# Values estimated by a neural network for real and hypothetical materials (not calculations)

Zr$_{5}$RhRu$_{4}$ [P4/mmm, no. 123] by ML-DFT-r2SCAN => avg. Im ε$_{inter}$ for λ from 800 to 2500 nm 34.4
Sc$_{3}$Zn$_{8}$In$_{16}$Ag$_{9}$ [P1, no. 1] by ML-DFT-r2SCAN => inverse volume compressibility 67 GPa
Zn$_{9}$Fe$_{10}$Co$_{2}$Ag$_{3}$N$_{15}$ [Pm$\bar{3}$m, no. 221] by ML-DFT-r2SCAN => magnitude of the spin polarisation P at the Fermi energy 1.5 %
Dy2Zn2Fe4CN [P-3m1] by ML-DFT-r2SCAN => average volume per atom 13.8 A^3/atom
Y2MgPdS6 [P21/c] by ML-DFT-HSE06 => α$_{e}$ 33.1 Å³ per formula unit
CsTlCaF$_{6}$ [Imma, no. 74] by ML-r2SCAN+U shifted to the HSE06 gap => predicted offset of the absorption onset above the band gap 0.452 eV
Ca$_{2}$Ir$_{2}$Ge$_{2}$B [C2/m, no. 12] by ML-DFT-r2SCAN => reflectance at 450 nm 40.4 %
C20H26FNS2 [P1] by ML-DFT-r2SCAN => E$_{g}$ (r2SCAN, no SOC) 2.73 eV